- amorphous SiBPOx (Si:B:P = 53:33:14): ML-r2SCAN+rVV10 (remark: a learned potential made the glass) density 2.15 g/cm³
- amorphous P10Ge7As15Se68: ML-r2SCAN+rVV10 (remark: a learned potential made the glass) density 4.13 g/cm³